Calculated results with some random noise added

1. zircon, ZrSiO4, Cl_i, q = -1: approximate r2SCAN (remark: In r2SCAN a form with the displaced host atom further from the guest, or the host further rearranged, lies up to 0.5 eV below the lowest compact form) hopping barrier for long-range diffusion (along [0 0 1]) 0.21 eV
2. monoclinic HfO2, complex of an In_Hf substitution and a Zr_Hf substitution: approximate HSE06 transition level above valence band (+1/0) -0.14 eV
3. bixbyite Sc2O3, nearest-neighbor pair of a Sc vacancy and substitutional Zr on the Sc sublattice: approximate HSE06 (remark: the host may rearrange around Zr_Sc–v_Sc(+2); the host may rearrange around Zr_Sc–v_Sc(+1)) +2/+1 charge-state transition energy above the VBM 0.84 eV
4. bulk hexagonal BN, B on N's site next to Be on B's site: approximate HSE06 (remark: B_N–Be_B(+3) may not be converged; B_N–Be_B(+1) may not be converged) energy of the +3/+1 transition below the conduction band bottom 4.49 eV
5. 4H-SiC (P63mc), Ti-on-Si substitution directly beside O occupying one C site: approximate HSE06 +2/+1 charge-state transition energy above the VBM 1.74 eV
6. zinc-blende SiGe, phosphorus atom occupying a silicon site next to tin at a germanium site, an ordered alloy: approximate HSE06 (remark: P_Si–Sn_Ge(+1) can rearrange into a lower defect; P_Si(+1) can rearrange into a lower defect; Sn_Ge(0) can rearrange into a lower defect) binding energy (Fermi level at the valence band's top) 0.05 eV
7. diamond (C), substitutional P on the C site paired with one H atom in an interstitial position at nearest-neighbour distance: approximate HSE06 neutral-state association energy 2.99 eV
8. rhombohedral LaAlO3 (R-3c), Hf_Al-N_O pair: approximate HSE06 (remark: Hf_Al–N_O(+4) has rearranged away from the named sites; Hf_Al–N_O(+4) may not be converged) transition level below conduction band (+4/+2) 4.69 eV
9. α-quartz SiO2 (P3221), B on the Si sublattice and a single F interstitial on neighbouring sites: approximate HSE06 (remark: B_Si–F_i(-2) is lower with its parts further apart; B_Si–F_i can rearrange into a lower defect; F_i can rearrange into a lower defect) binding energy associated with B_Si(-1) + F_i(-1) → B_Si–F_i(-2) -1.59 eV
10. Hf0.5Zr0.5O2 in hafnia's polar orthorhombic form, with Hf and Zr in alternate (001) planes, complex of substitutional Ga on the Hf site and Y occupying one Hf site at nearest-neighbour separation: approximate HSE06 (remark: the host may rearrange around Ga_Hf–Y_Hf(0)) E_C − ε(0/-1) 4.55 eV
11. hexagonal GaN, substitutional In on the Ga site next to C at a site normally held by Ga: approximate HSE06 (+1/0) level measured from the valence band maximum 3.23 eV
12. ZnTe, Zr atom at an interstitial site in charge state +1, zinc-blende, unpaired electrons: 3: approximate r2SCAN (remark: The search reached its limit of time before it had tried every likely hop, so a lower path is likelier than usual; If the spin changes on the way, to 1 unpaired electrons, the barrier in r2SCAN could be as low as 1.38 eV) rate-limiting migration barrier (in all three dimensions) 2.29 eV
13. α-Al2O3, Hf on the Al sublattice and Ge on the Al sublattice on neighbouring sites: approximate HSE06 binding energy (positive if they attract) (Ge_Al(-1) + Hf_Al(+1) → Ge_Al–Hf_Al(0)) 0.72 eV
14. zinc-blende CdTe (F-43m), substitutional F on the Te sublattice: approximate HSE06 +1/-1 level relative to the VBM 1.29 eV
15. silicon, Te_Si-Te_Si complex: approximate HSE06 pair binding energy (Te_Si(0) + Te_Si(0) → Te_Si–Te_Si(0)) 1.13 eV
16. fluorite CaF2, Y-on-Ca substitution and Na at a site normally held by Ca side by side: approximate HSE06 stabilization energy of the pair in Na_Ca(0) + Y_Ca(+1) → Na_Ca–Y_Ca(+1) 0.41 eV
17. GeO2 (P3121), diffusing Mg interstitials with charge +2, α-quartz: approximate r2SCAN hopping barrier for long-range diffusion (along [0 0 1]) 0.46 eV
18. wurtzite AlN, H_int in charge state +1: approximate r2SCAN migration barrier (within the (0 0 1) plane) 0.93 eV
19. rutile TiO2 (P42/mnm), Al on Ti's site next to a vacancy of O: approximate HSE06 (remark: sensitive to the host's soft mode) +1/0 level relative to the VBM 3.39 eV
20. ZrO2, +1 state of mobile interstitial H, monoclinic: approximate r2SCAN migration barrier (within the (1 0 0) plane) 0.44 eV
21. β-Ga2O3, first-neighbour pair formed by the Zn-on-Ga substitution and the Li-on-Ga substitution: approximate HSE06 complex binding energy, Li_Ga(-1) + Zn_Ga(-1) → Li_Ga–Zn_Ga(-2) -0.01 eV
22. hafnon (HfSiO4), substitutional B on the Si sublattice next to La replacing a Hf atom: approximate HSE06 (remark: the host may rearrange around B_Si–La_Hf(+1)) binding energy evaluated at the valence band's top 0.75 eV
23. GaAs (F-43m), phosphorus migration by the interstitial mechanism, zinc-blende, charge -1: approximate r2SCAN migration barrier (in all three dimensions) 0.99 eV
24. InGaZnO4 (P2/m), interstitial Sb atom, q = +3, ordered crystalline: approximate r2SCAN (remark: In r2SCAN a form with the displaced host atom further from the guest, or the host further rearranged, lies up to 0.3 eV below the lowest compact form) diffusion barrier (along [0 1 0]) 1.49 eV